ML-HSE06 + spin-orbit coupling predicts that the Cd₀.₄₃₇₅Zn₀.₅₆₂₅Se/Hg₀.₂₅Cd₀.₇₅S₀.₉₃₇₅Se₀.₀₆₂₅ heterojunction (substrate: InP(001)) (remark: this method failed a lab check) has a valence band offset of Zn₀.₅₆₂₅Cd₀.₄₃₇₅Se with respect to Hg₀.₂₅Cd₀.₇₅S₀.₉₃₇₅Se₀.₀₆₂₅ of 0.32 eV.